Estimates from a network trained on simulations for materials that may not exist (not first-principles results)

Task: estimate the ML-r²SCAN+rVV10 result for the (0001) surface plane of Ba2LaZn2Si2 (R-3m, no. 166).
Answer: work function Φ 2.94 eV

Task: estimate the ML model of the study of a defect (r²SCAN+rVV10, against HSE06's band edges) result for substitutional nitrogen on the sulfur site in CdS (P63mc, no. 186) (remark: further charges may be stable).
Answer: formation energy of the defect with the Fermi level at mid-gap, under growth conditions that favour it 3.02 eV

Q: What does ML-r²SCAN and r²SCAN+rVV10 give for CsThSnP3 (P31m, no. 157)?
A: The total (electronic + ionic) dielectric constant is 14.4.

Task: estimate the ML-r²SCAN+rVV10 with HSE06 band edges result for a pyrite-type PtAs2(100)/orthorhombic LaAsTe(100) junction, lattice match 2.
Answer: Ev(PtAs2) - Ev(LaAsTe) -0.28 eV

Q: What does ML-r2SCAN give for BaYCuSe3 (P21, no. 4)?
A: The mh is 0.93 m_0.

Task: estimate the ML-r2SCAN result for Rb6Ge2O7 (P21/c, no. 14).
Answer: mh 19.0 m_0

Q: What does an ML model of the study of adsorption in HSE06 (starting from r²SCAN's structures) give for the (11-21) surface plane of NdMg2Bi2 (P-3m1, no. 164)?
A: The CO adsorption energy (HSE06) is -0.68 eV.

Q: What does an ML model of a dielectric-dependent hybrid with spin–orbit coupling give for the SrSnO3–LaScO3 heterointerface grown on SrZr0.75Ti0.25O3(001) (remark: this method failed a lab check)?
A: The Ev(SrSnO3) - Ev(LaScO3) is -0.66 eV.

Q: What does ML-r²SCAN+rVV10 give for Ca4Te2SeO (P2/m, no. 10) (at a temperature of 300 K)?
A: The lattice thermal conductivity κl in the absence of isotopic disorder is 3.3 W/(m K).

Task: estimate the ML-r2SCAN result for amorphous SiO2 with a crystalline MoTi overlayer (remark: a learned potential made the glass; this method failed a lab check).
Answer: effective workfunction Φ_eff 3.96 eV

Task: estimate the ML-r²SCAN+rVV10 result for WMo3Se2S6 (P-6m2, no. 187).
Answer: shear elastic modulus 39.2 GPa

Task: estimate the ML-r2SCAN result for SrRh2Ge4 (Pm, no. 6).
Answer: bulk modulus B 100 GPa

Task: estimate the ML-r²SCAN+U result for CuMn5O12 (C2/m, no. 12) (remark: without LO-TO splitting).
Answer: highest-frequency Γ mode without LO–TO splitting 642 1/cm

Q: What does ML-r2SCAN give for amorphous ZrO2 with an IrRh overlayer (remark: a learned potential made the glass; this method failed a lab check)?
A: The effective workfunction Φ_eff is 4.81 eV.

Q: What does ML-r²SCAN with HSE06 band edges give for Si(001) covered by Er5Si3, with Se segregated at the interface (remark: this method failed a lab check; 4f levels left out)?
A: The barrier height ΦBn is 0.21 eV.

Q: What does ML-r²SCAN+rVV10 give for Mn2GeNbSe6 (P21/m)?
A: The estimated band gap Eg is 0.00 eV.

Task: estimate the ML-r2SCAN result for Ba6B2AsPO6 (P-1, no. 2).
Answer: total (electronic + ionic) dielectric constant 16.2

Task: estimate the ML-r²SCAN+rVV10 result for C12H15N5O5 (P-1).
Answer: electron effective mass m* 8.5 m_0

Task: estimate the ML-optB86b-vdW result for YZr2B2N2 (R-3m, no. 166).
Answer: estimated band gap Eg 0.00 eV

Q: What does ML-r2SCAN give for an amorphous SiO2–HfO2 dielectric stack incorporating a layer of Ba–Pm–O with cation fractions of 50% Ba and 50% Pm (remark: a learned potential made the glass; this method failed a lab check; the HfO2 is largely crystalline)?
A: The Vth shift is -1.023 V.

Q: What does an ML model of the study of a defect (r²SCAN+rVV10, against HSE06's band edges, with one trapped carrier's self-interaction removed) give for La on Sb's site in Sr5Sb2O2 (Ima2) (remark: further charges may be stable)?
A: The formation energy of the defect with the Fermi level at mid-gap, under growth conditions that favour it is 2.58 eV.

Q: What does ML-r²SCAN+rVV10 give for amorphous Si52Al48 oxynitride with 34% N (remark: a learned potential made the glass)?
A: The mass density is 2.90 g/cm3.

Q: What does ML-r²SCAN with HSE06 band edges give for an oxygen self-interstitial in BaGe(AsO4)2 (C2/m, no. 12) (remark: further charges may be stable)?
A: The (+/0) charge transition level above the VBM is 1.90 eV.

Task: estimate the ML-r²SCAN+rVV10 result for CdCuSi2P4Pd (Pbcn, no. 60).
Answer: mh 0.61 m_0

Task: estimate the ML-HSE06 result for jokokuite (MnSO4·5H2O).
Answer: high-frequency dielectric constant 2.31

Task: estimate the ML-HSE06 result for SrCuCrF6 (P-31c, no. 163).
Answer: estimated band gap Eg 2.96 eV

Q: What does ML-r2SCAN give for the (001) surface plane of Ca4Al2Zn12Ag2Ir (Immm, no. 71)?
A: The surface energy γ is 0.97 J/m^2.

Task: estimate the ML-r²SCAN+U result for Ti2PtO6 (P321).
Answer: mh 3.6 m_0

Q: What does ML-HSE06 give for K3BiF8 (C2/c, no. 15)?
A: The high-frequency dielectric constant is 2.08.

Q: What does ML-r²SCAN+rVV10 give for NaTh2Sc3Tl3BiTe12 (P2/m, no. 10)?
A: The ΔEf is -1.07 eV/atom.

Task: estimate the ML-r²SCAN with HSE06 band edges result for substitutional astatine on the selenium site in PtSnSe (Pca21, no. 29) (remark: further charges may be stable).
Answer: (+/0) charge transition level above the VBM 0.62 eV

Q: What does ML-r2SCAN give for Ru3AlSi2 (Pmma)?
A: The estimated band gap Eg is 0.00 eV.